Rough figures, taken from calculations and perturbed at random

Calculations on F$_\text{i}$ migration in orthorhombic HfO$_{2}$ (space group Pca2$_{1}$) (polar orthorhombic, -1 charge state) with approximate r²SCAN yield an E$_{mig}$ along [1 0 0] of 0.92 eV.
Calculations on Pd migration by the interstitial mechanism in Sc2O3 (space group Ia-3) (bixbyite, charge +2, unpaired electrons: 2) with approximate r²SCAN (remark: If the spin changes on the way, to 0 unpaired electrons, the barrier in r2SCAN could be as low as 1.37 eV; If the spin changes on the way, to 0 unpaired electrons, the barrier in HSE06 could be as low as 1.28 eV) yield a three-dimensional migration energy of 2.26 eV.
With approximate r²SCAN, we obtain for O$_\text{i}$ migration in hexagonal BN (space group P6$_{3}$/mmc) (hexagonal, -2 charge state) a migration barrier within the (0 0 1) plane of 0.32 eV.